At the ML-r2SCAN+rVV10 level, C14H8Se2 in P21/c shows a compression modulus of 11.5 GPa.
According to ML-DFT (PBEsol), the (113) surface of Na8CaPd in Cmcm has a workfunction of 2.82 eV.
According to ML-HSE06 hybrid DFT, CuSe2O7 in P-1 has an electronic dielectric constant of 2.88.
According to ML-r2SCAN+rVV10, without spin-orbit coupling, averaged at 300 K, over all directions, the potassium dysprosium yttrium telluride K3Dy2YTe6 in C2/m has a direction-averaged hole mass of 0.50 m0.
At the ML-HSE06 + spin-orbit coupling level, InAs/Al0.125Ga0.875As on GaAs(110) (remark: this method failed a lab check) shows an E_v(InAs) - E_v(Al0.125Ga0.875As) of 0.50 eV.
At the ML-r2SCAN meta-GGA level, amorphous yttrium silicon aluminum oxide (Y0.43Si0.31Al0.26O1.655) (remark: a learned potential made the glass) shows a static relative permittivity ε_r of 11.0.
At the ML-r2SCAN meta-GGA level, dinickel germanide on top of O-terminated diamond(100) shows an interfacial energy σ of -0.79 J m-2.
According to an ML model of the study of adsorption in HSE06 (starting from r2SCAN+rVV10's structures), the (10-10) surface of Tb3CuSiS7 in P63 has an E_ad of O using HSE06 of 1.07 eV.
According to ML-r2SCAN+rVV10 with HSE06 band edges, Ni on the Cd site (NiCd) in Ag2CdSiTe2Se2 in C2 (remark: further charges may be stable) has an acceptor ionization energy (0/−1) of 0.83 eV.
According to ML-r2SCAN+rVV10, an isolated Mg solute atom in arsenic in R-3m has a solution energy E_sol (elemental solute reference) of -0.22 eV.
At the ML-r2SCAN+rVV10 with HSE06 band edges level, a Fe interstitial (Fe_i) in lead titanium oxide Pb2Ti3O8 in C2/m (growth conditions most conducive to defect formation) (remark: further charges may be stable) shows a formation energy for E_F in the middle of the band gap of 0.69 eV.
At the ML-r2SCAN meta-GGA level, Pb2MnSbO8 in C2/m shows a plasma energy ħω_p of 0.89 eV.
According to ML-r2SCAN+rVV10, a-Sn-Mg-Zn-O (cation ratio Sn:Mg:Zn = 77:17:6) (remark: a learned potential made the glass) has a mass per unit volume of 6.14 g/cm³.
At the ML-r2SCAN meta-GGA level, RhGa on top of 4H-SiC(0001) shows an interfacial energy σ of 1.50 J m-2.
According to ML-r2SCAN with HSE06 band edges, a missing C atom (VC) in C18H16 in C2/c (remark: further charges may be stable) has an acceptor ionization energy (0/−1) of 3.59 eV.
According to ML-r2SCAN meta-GGA, the a-ZrO2/Pt3Sr interface (remark: a learned potential made the glass) has a rigid work of separation of 2.09 J m-2.
According to ML-r2SCAN+rVV10, a-Te-Nb-Se (11 at.% Nb and 8 at.% Se, balance Te) (remark: a learned potential made the glass) has a Young's modulus of 20.6 GPa.
According to ML-r2SCAN with HSE06's shift, amorphous La71Te29 oxide (remark: a learned potential made the glass; this method failed a lab check) has a predicted Tauc-plot optical bandgap of 3.83 eV.
At the ML-r2SCAN with hybrid band edges level, amorphous SrZrO3 on GaN (remark: a learned potential made the glass; this method failed a lab check) shows a conduction-edge offset (barrier for electrons) of 1.74 eV.
According to ML-HSE06 hybrid DFT, Sn2GeO6 in C2/c has a predicted E_gap of 3.49 eV.
According to ML-r2SCAN+rVV10, a-AlLaON (23.5 at.% Al, 20.1 at.% La, 38.3 at.% O and 18 at.% N) (remark: a learned potential made the glass) has a Young's modulus of 104 GPa.
According to ML-r2SCAN meta-GGA, the cerium thorium zirconium oxide CeTh6ZrO16 in R-3m has an electronic dielectric constant of 4.98.
At the ML-r2SCAN meta-GGA level, a (121)-oriented surface of Sc3As2Se in Immm shows a workfunction of 3.44 eV.
At the ML-r2SCAN+rVV10 with HSE06 band edges level, the vanadium(100)/ML indium monoselenide contact (remark: this method failed a lab check) shows an electron barrier height of 1.01 eV.